The (11-21) surface of Zr6NiS2 (#189) was studied in ML-r2SCAN, where its surface formation energy equals 1.64 J/m^2.

Within ML-r2SCAN, the (10-1) surface of Sn3O2 (#4) is found to have a surface formation energy of 0.36 J/m^2.